Surrogate-model predictions (not first-principles results).

Sc2CSb (R-3m) was studied in ML-r²SCAN, where its plasma energy equals 4.4 eV.